Surrogate-model predictions

At the ML-estimated HSE06 level, the Ba_Hf-C_Hf pair in monoclinic HfO2 [P21/c] shows a reaction energy gain for Ba_Hf(0) + C_Hf(0) → Ba_Hf–C_Hf(0) of 2.4 eV.